ML-DFT-PBEsol gives Nb4TaCo3N (R-3m) a bulk elastic modulus of 242 GPa.
ML-DFT-r2SCAN gives Sc4AsSe3 (No. 65) a bulk elastic modulus of 87 GPa.
ML-r²SCAN+rVV10 gives Sc2TiAuO (No. 123) a bulk elastic modulus of 145 GPa.
ML-DFT-r2SCAN predicts that WP (tungsten monophosphide) (No. 62) has a bulk elastic modulus of 234 GPa.